Estimated by a model fitted to DFT

* SrZn2As2(0001) on ZnTe(111)A: ML-r2SCAN+rVV10 ideal work of separation 0.75 J/m²